Predictions of a model fitted to DFT for real and hypothetical materials (not calculations)

a-Te-Al-Sn (25 at.% Al and 12 at.% Sn, balance Te)
functional: ML-r²SCAN+rVV10
remark: a learned potential made the glass
formation energy: -0.3 eV/atom

amorphous Nb35Hf31Sr17Ta17 oxide
functional: ML-r²SCAN+rVV10
remark: a learned potential made the glass
formation energy: -3.2 eV/atom

amorphous Nb38Mo36Al26 oxide
functional: ML-r²SCAN+rVV10
remark: a learned potential made the glass
formation energy: -2.7 eV/atom

a-SiBAlON (28.5 at.% Si, 8.7 at.% B, 4.1 at.% Al, 23.5 at.% O and 35.2 at.% N)
functional: ML-r²SCAN+rVV10
remark: a learned potential made the glass
formation energy: -1.7 eV/atom